Values estimated by a neural network for materials that may not exist.

Task: estimate the ML-r2SCAN+rVV10 with HSE06 band edges result for selenium-site nitrogen (N$_{Se}$) in calcium selenide CaSe$_{3}$ [P-42$_{1}$m] (remark: further charges may be stable).
Answer: (−1/0) level relative to the valence band maximum 0.91 eV

Q: What does ML-DD-RSH-CAM give for interstitial H in Li2PdO2 [Immm] (remark: further charges may be stable)?
A: The (−1/0) level relative to the valence band maximum is 3.50 eV.

Task: estimate the ML-r2SCAN with HSE06 band edges result for an indium-on-hydrogen antisite defect (In$_{H}$) in InHSeS [P2] (remark: further charges may be stable).
Answer: (−1/0) level relative to the valence band maximum 2.07 eV

Q: What does ML-r2SCAN with HSE06 band edges give for Li on Ca's site in Ca3ZrSi2O9 [P21/c] (remark: further charges may be stable)?
A: The (−1/0) level relative to the valence band maximum is 1.46 eV.

Q: What does ML-HSE06 give for an iron vacancy (V$_{Fe}$) in iron ruthenium sulfide Fe$_{3}$RuS$_{8}$ [R-3] (remark: further charges may be stable)?
A: The (−1/0) level relative to the valence band maximum is 0.89 eV.

Q: What does ML-r2SCAN+rVV10 with HSE06 band edges give for silicon-site boron (B$_{Si}$) in Sn$_{2}$SiSe$_{4}$ [Pnma] (remark: further charges may be stable)?
A: The (−1/0) level relative to the valence band maximum is 0.06 eV.

Task: estimate the ML-r2SCAN with HSE06 band edges result for strontium-site zinc (Zn$_{Sr}$) in Sr$_{2}$GaGeN [P2$_{1}$/m] (remark: further charges may be stable).
Answer: (−1/0) level relative to the valence band maximum 0.56 eV

Task: estimate the ML-DD-RSH-CAM result for carbon-site aluminum (Al$_{C}$) in yttrium carbide Y$_{4}$C$_{7}$ [P2$_{1}$/c] (remark: further charges may be stable).
Answer: (−1/0) level relative to the valence band maximum 0.21 eV